Machine-learning estimates, not calculations

According to surrogate r2SCAN+rVV10, a film of HoS (100) (Fm3̄m) on Pd₇Se₄ (010) (P2₁2₁2) has a work of separation W_sep of 1.97 J/m².
According to surrogate r2SCAN+rVV10, P63/mmc AlTi4N3(0001) on R-3m B6P(01-12) (remark: this method failed a lab check: work of separation) has a work of separation W_sep of 5.22 J/m².
At the surrogate r2SCAN+rVV10 level, a film of Sb₂TeSe₂ (0001) (R3m) on HfO₂ (100) (P4₂/nmc) shows a work of separation W_sep of 0.47 J/m².
At the surrogate r2SCAN+rVV10 level, a La (001)/BN (0001) (layered boron nitride structure) stack (remark: this method failed its lab check) shows a work of separation W_sep of 0.31 J/m².
At the surrogate r2SCAN+rVV10 level, a film of CdZnTe₂ (100) (P4̄m2) [zincblende (110)] on FeSi (100) (P2₁3) shows a work of separation W_sep of 1.18 J/m².
At the surrogate r2SCAN+rVV10 level, a film of Mo₃Ga (100) (Pm3̄n) on GaAs (100) (F4̄3m) (remark: this method failed a lab check: work of separation) shows a work of separation W_sep of 2.83 J/m².
According to surrogate r2SCAN+rVV10, P63/mmc MoS2(0001) on Pnma CaZrO3(100) has a work of separation W_sep of 0.45 J/m².
According to surrogate r2SCAN+rVV10, a film of Nb₅Te₄ (100) (I4/m) on Ru (101̄1) (P6₃/mmc) has a work of separation W_sep of 2.18 J/m².
According to surrogate r2SCAN+rVV10, I-4 Cu2ZnGeTe4(001) on Fm-3m SrO(100) has a work of separation W_sep of 0.9 J/m².
According to surrogate r2SCAN+rVV10, a film of Al (100) (Fm3̄m) on PaIr₃ (110) (Pm3̄m) has a work of separation W_sep of 5.01 J/m².
According to surrogate r2SCAN+rVV10, a film of GaSb (110) (F4̄3m) on Ca₄As₂O (001) (I4/mmm) has a work of separation W_sep of 0.52 J/m².
According to surrogate r2SCAN+rVV10, a film of TmAu (110) (Pm3̄m) on ZnO (101̄0) (P6₃mc) (remark: this method failed a lab check: work of separation) has a work of separation W_sep of 2.41 J/m².
At the surrogate r2SCAN+rVV10 level, a film of Nb₂GaC (0001) (P6₃/mmc) on PdAs₂ (111) (Pa3̄) shows a work of separation W_sep of 3.85 J/m².
At the surrogate r2SCAN+rVV10 level, P63/mmc Ti(0001) on Pbcn W2C(101) shows a work of separation W_sep of 5.55 J/m².
At the surrogate r2SCAN+rVV10 level, a film of Mo₃Si (100) (Pm3̄n) on Ta₄N₅ (001) (I4/m) shows a work of separation W_sep of 3.28 J/m².
According to surrogate r2SCAN+rVV10, R-3m Bi(0001) on Pm-3m CoGa(110) has a work of separation W_sep of 1.17 J/m².
According to surrogate r2SCAN+rVV10, a film of Pt₂B (0001) (P6₃/mmc) on SrSn (001) (Cmcm) has a work of separation W_sep of 2.51 J/m².
At the surrogate r2SCAN+rVV10 level, Fm-3m Au(111) on C2/c SnNb2O6(100) (remark: this method failed a lab check: work of separation) shows a work of separation W_sep of 0.64 J/m².
According to surrogate r2SCAN+rVV10, Pbcn V2C(110) on Fm-3m Rb2SnCl6(110) (remark: this method failed a lab check: work of separation) has a work of separation W_sep of 1.84 J/m².
At the surrogate r2SCAN+rVV10 level, a film of LiZnN (110) (F4̄3m) on InAs (110) (F4̄3m) shows a work of separation W_sep of 0.86 J/m².
At the surrogate r2SCAN+rVV10 level, a film of Re (0001) (P6₃/mmc) on Y₄C₅ (110) (Pbam) shows a work of separation W_sep of 3.25 J/m².
At the surrogate r2SCAN+rVV10 level, C2/c Ta6S(001) on Fm-3m Au(110) shows a work of separation W_sep of 4.48 J/m².
At the surrogate r2SCAN+rVV10 level, a Bi (0001)/SnO₂ (100) (rutile type) stack (remark: this method failed a lab check: a work of adhesion's change between two substrates) shows a work of separation W_sep of 0.51 J/m².
According to surrogate r2SCAN+rVV10, a film of MoSi₂ (001) (I4/mmm) on Rb₂TeCl₆ (100) (Fm3̄m) (remark: this method failed a lab check: work of separation) has a work of separation W_sep of 0.41 J/m².
According to surrogate r2SCAN+rVV10, an Ir (111)/Si-terminated Ti₃SiC₂ (0001) (312 MAX type) stack (remark: this method has passed no lab check, and failed one on pairs that react) has a work of separation W_sep of 4.93 J/m².
At the surrogate r2SCAN+rVV10 level, a film of CrB (010) (Cmcm) on SrF₂ (111) (Fm3̄m) (remark: this method failed a lab check: work of separation) shows a work of separation W_sep of 0.71 J/m².
At the surrogate r2SCAN+rVV10 level, a film of TiO (201̄) (C2/m) on PbF₄ (001) (I4/mmm) (remark: this method failed a lab check: work of separation) shows a work of separation W_sep of 6.93 J/m².
At the surrogate r2SCAN+rVV10 level, a film of V₆Si₅ (011) (Ibam) on Ti (101̄0) (P6₃/mmc) shows a work of separation W_sep of 4.44 J/m².
At the surrogate r2SCAN+rVV10 level, a film of TiC (100) (Fm3̄m) on LaS (100) (Fm3̄m) shows a work of separation W_sep of 1.5 J/m².
At the surrogate r2SCAN+rVV10 level, a film of Hf₂Si (001) (I4/mcm) on BaAgP (101̄0) (P6₃/mmc) (remark: this method failed a lab check: work of separation) shows a work of separation W_sep of 1.95 J/m².
According to surrogate r2SCAN+rVV10, Fd-3m Ti2C(100) on Fm-3m Pt(110) has a work of separation W_sep of 4.69 J/m².
According to surrogate r2SCAN+rVV10, Cmcm YGe3(010) on P-43m Cu3VSe4(100) (remark: this method failed a lab check: work of separation) has a work of separation W_sep of 1.98 J/m².